Estimated by a model fitted to DFT

Crystal & Method & Remark & Interfacial work of separation [J/m²] \\
\hline
platinum digermanide (110) [Pnnm] deposited on Sr$_3$Sn$_2$O$_7$(100) [Cmcm] & estimated r²SCAN+rVV10 & this method failed a lab check: work of separation & 1 \\
ThRh$_3$(100) [Pm-3m] deposited on zinc diselenide (100) [Pa-3] & estimated r²SCAN+rVV10 & this method failed a lab check: work of separation & 3.2 \\
tantalum(110) [Im-3m] deposited on lanthanum gallate (100) [Pnma] & estimated r²SCAN+rVV10 & this method failed a lab check: work of separation & 2.9 \\
Ca(001) on NaF(110) (rock salt structure) & estimated r²SCAN+rVV10 & this method failed a lab check: a work of adhesion's change between two substrates & 0.7 \\
Pm-3m PdCu3(110) on I4/mmm TiAl3(112) & estimated r²SCAN+rVV10 & - & 3.7 \\
Pm-3m TaIr3(111) on Fm-3m ThO2(111) & estimated r²SCAN+rVV10 & this method failed a lab check: work of separation & 1.5 \\
Pnma NaMgF3(101) on P63mc MgTe(11-20) & estimated r²SCAN+rVV10 & - & 0.7 \\
LiC(101) [Immm] deposited on BaMg$_2$Bi$_2$(10-11) [P-3m1] & estimated r²SCAN+rVV10 & - & 0.6 \\
YbIn(111) [Pm-3m] deposited on silver oxide (110) [Pn-3m] & estimated r²SCAN+rVV10 & this method failed a lab check: work of separation & 3.4 \\
Cu$_3$Au(111)–V-terminated trivanadium silicide (111) (A15 structure) interface & estimated r²SCAN+rVV10 & this method has passed no lab check, and failed one on pairs that react & 3.5 \\
Nb$_3$B$_4$(001) [Immm] deposited on SrCaGe(100) [Pnma] & estimated r²SCAN+rVV10 & this method failed a lab check: work of separation & 1.3 \\
copper gallium diselenide (110) [I-42d] deposited on sodium sulfide (110) [Fm-3m] & estimated r²SCAN+rVV10 & - & 0.6 \\